formula & symmetry & case & method & remark & result \\
\hline
BaSr2VO5 & I4/mcm & - & ML-r²SCAN+U+rVV10 & - & shear modulus 51 GPa \\
Fe(110)–scheelite-structured CaMoO$_4$(001) interface & - & - & ML-r²SCAN+rVV10 with HSE06 band edges & - & electron barrier 0.69 eV \\
GaS$_3$Sr(111) surface & C2/c, monoclinic & - & ML-r²SCAN+rVV10 & - & ionization energy 5.26 eV \\
Y(0001)–zircon-structured ZrSiO$_4$(101) interface & - & - & ML-r²SCAN+rVV10 with HSE06 band edges & - & electron barrier 1.61 eV \\
Cu$_8$Pt$_2$Rh(10$\bar{1}$) surface & C2/m, monoclinic & - & ML-RPBE & - & adsorption energy of H by RPBE -0.35 eV \\
amorphous Ta$_{0.66}$Si$_{0.34}$O$_{2.33}$ & - & - & ML-r²SCAN+rVV10 & a learned potential made the glass & density 5.72 g/cm³ \\
Ta4CoB & P4/mcc & - & ML-r2SCAN & - & bulk modulus 245 GPa \\
Bi$_2$CsEu$_2$Rb & P4mm, tetragonal & carriers: electrons & ML-HSE06 with spin-orbit coupling where it matters, over all directions & - & mean electron mass 0.43 m_e \\
Mg(0001) contact to BiOCl monolayer & - & - & ML-r²SCAN+rVV10 & - & unrelaxed work of separation 0.33 J/m² \\
Ru$_2$S$_3$Se & R$\bar{3}$, rhombohedral & temperature: 300 & ML-r²SCAN+rVV10 & - & mean lattice thermal conductivity with one isotope of each element at 300 K by the Boltzmann equation in r2SCAN 21.1 W/(m K) \\
C$_{23}$H$_{22}$O$_5$ & P1, triclinic & - & ML-r²SCAN+rVV10 & - & predicted band gap 3.00 eV \\
amorphous Ti$_{0.4}$Si$_{0.21}$Al$_{0.2}$Zr$_{0.19}$O$_{1.9}$ & - & - & ML-r²SCAN with HSE06's shift & a learned potential made the glass; this method failed a lab check & predicted Tauc gap 4.35 eV \\
Pnma SrRuO3(010) on F-43m BeTe(100) & - & - & ML-r²SCAN+rVV10 & this method failed a lab check & work of separation 2.46 J/m² \\
Ba$_2$SSe$_3$Ti & P2$_1$/c, monoclinic & neutral missing S atom, S-rich & ML-r²SCAN+rVV10 & - & defect formation energy 4.46 eV \\
In$_2$Se$_4$SnTe(100) surface & I4/mcm, tetragonal & - & ML-r²SCAN+rVV10 & - & ionization energy 5.74 eV \\
amorphous Ge$_{0.55}$Te$_{0.24}$As$_{0.21}$ & - & - & ML-r2SCAN & a learned potential made the glass & static dielectric constant 25.7 \\
TlCo3S5 & C2/m & - & ML-r2SCAN & - & mean electron mass 1.91 m_e \\
β-Al$_{1.25}$In$_{0.5}$Ga$_{0.25}$O$_3$/β-(In$_x$Ga$_{1-x}$)$_2$O$_3$ (x = 0.125) (substrate: β-Ga$_2$O$_3$(010)) & - & - & an ML model of a dielectric-dependent hybrid + SOC & this method failed a lab check & hole barrier from the first layer into the second -0.11 eV \\
Co$_3$InS$_2$Sn & R$\bar{3}$m, rhombohedral & P dopant on a S site & ML-r²SCAN with HSE06 band edges & further charges may be stable & transition level above valence band (0/-1) 0.09 eV \\
Co$_8$Sc$_{15}$Te$_4$Y$_5$ & I4/mcm, tetragonal & - & ML-r2SCAN & - & energy of formation -0.51 eV/atom \\
diamond(111)/TiGa$_3$ interface & - & - & ML-r²SCAN with HSE06 band edges & this method failed a lab check & electron barrier 4.05 eV \\
O$_{12}$Sc$_2$Si$_3$Sr$_3$ & Ia$\bar{3}$d, cubic & neutral missing Sc atom, Sc-rich & ML-r2SCAN & - & defect formation energy 15.50 eV \\
Si$_{1-x}$Ge$_x$ (x = 0.71875)/Si$_{1-x}$Ge$_x$ (x = 0.5625) (substrate: Ge(110)) & - & - & ML-HSE06 + SOC & this method failed a lab check & electron barrier from the first layer into the second -0.08 eV \\
rubidium nickel trichloride & Pm$\bar{3}$m, cubic & - & ML-r²SCAN+U and HSE06 & - & electronic permittivity 3.23 \\